formula, symmetry, method, Im ε_inter at ħω = 1 eV
MoTi2S4, Fd-3m, ML-r²SCAN, 18.1
Hf9Sc3Ag12Rh8, Cmcm, ML-r²SCAN, 38.1
BaLa2Cd3O9, P-3m1, ML-r2SCAN+U, 6.3
Pd5Ag, P-62m, ML-r²SCAN, 40.8
Ba2Pd3CrGe4, P-4m2, ML-r2SCAN+rVV10, 29.8
Sr2PtSi3, Fmmm, ML-r²SCAN, 18.4
Mn5Zn16FeAg10, Pccm, ML-r²SCAN, 44.0
La2Pd3PtGa2, P3m1, ML-r²SCAN, 24.6
Y2Pt4Si5, Fmmm, ML-r²SCAN, 26.6
Pb2Au4In3Ge, P-4m2, ML-r²SCAN, 57
YSc3Ir4, P4/mmm, ML-r²SCAN, 51.9
RuPd2, Immm, ML-r²SCAN, 78
CaZr3Zn2Co3, R3m, ML-r²SCAN, 32.6
Al3CuPd5Au, Fm-3m, ML-r²SCAN, 11.3
Ag2Pd4Zn5, C2/m, ML-r²SCAN, 27.6
Mo2Pt3Au, Immm, ML-r²SCAN, 52.9
B2Ge3Si, Imm2, ML-r²SCAN, 1.00
Mn12Be16V6Zn3In3Si6, P-6m2, ML-r²SCAN, 30.7
In3Fe2, Immm, ML-r²SCAN, 36.5
RhBe5, C2/m, ML-r²SCAN, 18.8
Hf2Zr2Ta3, C2/m, ML-r²SCAN, 45.6
Ti3Cu4Zn, P4/mmm, ML-r²SCAN, 30.5
Cu5Au6, I4/mmm, ML-r²SCAN, 11.1
PtIn5, Pmma, ML-r²SCAN, 67